Surrogate-model predictions

Within ML-predicted r2SCAN+rVV10, the TiSi2(001) [Cmcm]/orthorhombic BaPdS2(110) interface (remark: this method failed a lab check: work of separation) is found to have a work of separation of 0.74 J/m².